Machine-learned estimates follow: all values approximate what the named method would give, and none is a calculation or measurement. Some random noise has been added.

Note that the ML-estimated r2SCAN dopant segregation energy (positive if the dopant prefers the semiconductor interior to every interface site) for a substitutional Bi atom where Nb3Ge meets Si(111) (remark: an idealized interface) is -1.4 eV.
[ML-estimated r2SCAN] The dopant segregation energy (positive if the dopant prefers the semiconductor interior to every interface site) for the V3Ge (relaxed from COD 1538974)/Si(110) heterointerface hosting Al at an interstitial site (remark: an idealized interface) is -2.63 eV.
Next is a single Sc interstitial at the interface of Si(111) with an overlayer of LaB6 (remark: an idealized interface), where ML-estimated r2SCAN puts the interfacial segregation energy at -1.88 eV.
Our ML-estimated r2SCAN estimate of the interfacial segregation energy for a single Mn interstitial in the interfacial region of Rh2Ge/Si(001) (remark: an idealized interface) is about -2.6 eV.
System: Sn occupying one Si site where ZrVSi meets Si(001) (remark: an idealized interface); functional: ML-estimated r2SCAN; minimum segregation energy (interface minus semiconductor interior, at the most favourable site): 0.2 eV.
Checked the ML-estimated r2SCAN interfacial segregation energy (energy at the preferred interface site, taking the semiconductor interior as zero) for one Mg atom in place of a host Si atom at the Si(111) face beneath a layer of Zr5Ge3 (remark: an idealized interface) and got -2.4 eV.
